Estimates for ideal, clean interfaces

* P-3m1 Zr5Te6(10-11) on P42/ncm AuBr(001): ML-estimated r2SCAN+rVV10 (remark: this method failed a lab check: work of separation) work of separation 0.27 J/m²
* monoclinic manganese phosphorus trisulfide (001)/orthorhombic indium monosulfide (010) junction: ML-estimated r2SCAN+rVV10 work of separation 0.22 J/m²
* R-3m Ti8C5(01-12) on Im-3m Ir3Ge7(100): ML-estimated r2SCAN+rVV10 work of separation 2.91 J/m²
* cubic titanium nitride (100)/fcc actinium (100) junction: ML-estimated r2SCAN+rVV10 work of separation 1.45 J/m²
* cubic strontium selenide (100)/kesterite Cu<sub>2</sub>ZnGeTe<sub>4</sub> (100) junction: ML-estimated r2SCAN+rVV10 work of separation 0.32 J/m²
* orthorhombic FeAl<sub>3</sub>Si<sub>2</sub> (001)/orthorhombic V<sub>3</sub>B<sub>4</sub> (001) junction: ML-estimated r2SCAN+rVV10 work of separation 4.54 J/m²
* titanium disilicide (111) [Fddd]/tetragonal Ba<sub>2</sub>ZnN<sub>2</sub> (110) junction: ML-estimated r2SCAN+rVV10 (remark: this method failed a lab check: work of separation) work of separation 1.31 J/m²
* Fm-3m Co(110) on Fd-3m MgRh2O4(110): ML-estimated r2SCAN+rVV10 (remark: this method failed a lab check: work of separation) work of separation 2.79 J/m²
* Fm-3m ThSe(100) on Fm-3m Na2Se(111): ML-estimated r2SCAN+rVV10 (remark: this method failed a lab check: work of separation) work of separation 0.31 J/m²
* trigonal Sb<sub>2</sub>Te (0001)/hexagonal boron nitride (0001) junction: ML-estimated r2SCAN+rVV10 (remark: this method failed a lab check: work of separation) work of separation 0.27 J/m²
* cubic silver phosphate (100)/cubic sodium chloride (100) junction: ML-estimated r2SCAN+rVV10 work of separation 0.59 J/m²
* hexagonal La<sub>10</sub>Si<sub>8</sub>O<sub>3</sub> (10-10)/tetragonal tungsten disilicide (001) junction: ML-estimated r2SCAN+rVV10 work of separation 2.41 J/m²
* tetragonal magnesium fluoride (110)/tetragonal InGaSb<sub>2</sub> (100) [zincblende (110)] junction: ML-estimated r2SCAN+rVV10 work of separation 0.55 J/m²
* I4/mcm Hf2Ge(211) on I4/mmm Mn2Au(001): ML-estimated r2SCAN+rVV10 work of separation 3.18 J/m²
* I4/mcm Ni2B(101) on Pmc21 AlInN2(100) [wurtzite (11-20)]: ML-estimated r2SCAN+rVV10 (remark: this method failed a lab check: work of separation) work of separation 2.21 J/m²
* rhombohedral lanthanum aluminate (10-14)/monoclinic strontium pyroborate (001) junction: ML-estimated r2SCAN+rVV10 work of separation 1.41 J/m²
* rhombohedral diyttrium carbide (0001)/hexagonal chromium aluminum carbide (10-10) junction: ML-estimated r2SCAN+rVV10 work of separation 2.16 J/m²
* α-MoB (001)/hexagonal aluminum diboride (10-12) junction: ML-estimated r2SCAN+rVV10 work of separation 3.73 J/m²
* R-3m CuAlO2(01-12) on Pnma SrHfO3(010): ML-estimated r2SCAN+rVV10 work of separation 1.77 J/m²
* orthorhombic Nb<sub>5</sub>B<sub>6</sub> (010)/B1 sodium iodide (110) junction: ML-estimated r2SCAN+rVV10 (remark: this method failed a lab check: work of separation) work of separation 0.84 J/m²
* monoclinic Nb<sub>2</sub>Se<sub>3</sub> (10-1)/hexagonal cadmium sulfide (11-20) junction: ML-estimated r2SCAN+rVV10 (remark: this method failed a lab check: work of separation) work of separation 0.36 J/m²
* tetragonal FeNi (101)/hexagonal Ru<sub>2</sub>B<sub>3</sub> (10-10) junction: ML-estimated r2SCAN+rVV10 work of separation 4.68 J/m²
* hexagonal tantalum diboride (0001)/B2 HoMg (110) junction: ML-estimated r2SCAN+rVV10 work of separation 3.82 J/m²
* wurtz-kesterite Ag<sub>2</sub>ZnSiS<sub>4</sub> (010)/orthorhombic tetraindium triselenide (010) junction: ML-estimated r2SCAN+rVV10 work of separation 0.28 J/m²